Approximate values from a learned model for real and hypothetical materials.

| Formula | Method | Specific interface energy γ_i [J/m^2] |
|---|---|---|
| Hf2Si contact on O-terminated diamond(100) | ML-r²SCAN | -4.37 |
| Ta2Ni on CdZnTe2(001) | ML-r²SCAN | 0.97 |
| Nb3Sn contact on GaP(110) | ML-r²SCAN | 0.41 |
| Pd3Sn contact on Si(110), with interfacial Sc | ML-r²SCAN | -0.39 |
| Zr2Pd contact on GaN(0001) | ML-r²SCAN | -0.59 |
| ErGa3 contact on BAs(001) | ML-r²SCAN | 0.30 |
| Ta contact on β-Ga2O3(100) | ML-r²SCAN | -1.53 |
| YAs on GaSb(001) | ML-r²SCAN | 0.62 |
| Mo2C on AlN(10-10) | ML-r²SCAN | 2.85 |
| CoSn2 on c-BN(001) | ML-r²SCAN | 4.63 |
| Mg on O-terminated diamond(001) | ML-r²SCAN | -5.46 |
| Zr2Si contact on AlP(001) | ML-r²SCAN | 0.52 |
| HfIr3 contact on 4H-SiC(0001) | ML-r²SCAN | 1.32 |
| Pt7Cu contact on AlN(10-10) | ML-r²SCAN | 1.98 |
| AuCu on Ga2AsSb(110) | ML-r²SCAN | 0.55 |
| In contact on β-Ga2O3(010) | ML-r²SCAN | 1.00 |